These calculated values have been blurred a little, so none is exact.

Note on Zr(10-10)/Sc$_2$O$_3$(100) (remark: this method failed a lab check: a barrier's change between two metals on one substrate): hole barrier with approximate r2SCAN+rVV10 with HSE06 band edges is about 4.77 eV.
Going by approximate DFT-r2SCAN, the conduction band offset (In0.25Ga0.75N less GaN) for the interface between In$_{0.25}$Ga$_{0.75}$N and the GaN(0001) substrate should be about -0.46 eV.
Next is the V$_6$Si$_5$(010)/CdAs$_2$O$_6$(10-10) interface (remark: this method failed a lab check: work of separation), where approximate r2SCAN+rVV10 puts the work of separation at about 4.0 J/m².
Approximate r2SCAN with hybrid band edges hole barrier for the amorphous AlO$_{1.29}$N$_{0.14}$/MoSe$_2$ monolayer heterojunction (remark: a learned potential made the glass; this method failed its lab check): 3.50 eV.
Checked the approximate r2SCAN+rVV10 work of separation for the Ni$_2$Si(101)/tetragonal GeO$_2$(100) interface (remark: this method failed a lab check: work of separation) and got 1.5 J/m².
With approximate DFT-r2SCAN, the transition level above valence band (-2/-3) for the carbon-titanium pair ($\mathrm{C_{O}}$–$\mathrm{Ti_{Al}}$) in alpha-alumina (remark: C_O–Ti_Al(-3) has rearranged away from the named sites) is 6.7 eV.
System: Li on Ga's site next to Li on Ga's site in wurtzite GaN (P63mc) (remark: the host may rearrange around Li_Ga–Li_Ga(-1)); functional: approximate DFT-HSE06; metastable transition level below conduction band (-1/-2): 1.03 eV.
What does approximate DFT-HSE06 give for the binding energy (positive if they attract) (W_Hf(-2) + v_O(0) → W_Hf–v_O(-2)) of the tungsten-vacancy pair ($\mathrm{W_{Hf}}$–$\mathrm{V_{O}}$) in HZO (HfZrO$_4$) (Pc, #7, long-range-ordered alloy)? 1.82 eV.
The approximate r2SCAN+rVV10 with HSE06 band edges result for the hole barrier from the lower sheet into the upper of 1L-HfS$_2$/1L-MoSTe (remark: unreliable, as it has next to no gap; this method failed a lab check: barrier for holes) is 2.1 eV.
The predicted binding energy (positive if they attract) (between neutral defects) for the zirconium-vacancy pair ($\mathrm{Zr_{In}}$–$\mathrm{V_{In}}$) in bixbyite indium oxide, using approximate DFT-HSE06, is 1.20 eV.
Applied to the InP(001)–LaPt$_2$ interface (remark: this method failed its lab check), approximate r2SCAN with HSE06 band edges gives the electron barrier as about -0.3 eV.
With the approximate DFT-r2SCAN functional, the upper bound on the migration barrier (in all three dimensions) for argon hopping between interstitial positions in zirconia (ZrO$_2$) (P2$_1$/c, #14, monoclinic, neutral) works out to about 2.07 eV.
Evaluating the hole barrier from the lower sheet into the upper for 1L-WTeS/1L-MoSeTe (remark: this method failed a lab check: barrier for holes) with approximate r2SCAN+rVV10 with HSE06 band edges gives about 1.3 eV.
The short answer is that the approximate DFT-HSE06 metastable transition level above valence band (-3/-4) for the fluorine-hydrogen pair ($\mathrm{F_{O}}$–$\mathrm{H_{i}}$) in hafnium silicate (HfSiO$_4$) (I4$_1$/amd, #141) (remark: some electrons of F_O–H_i(-4) may be the host's own) is 6.19 eV.
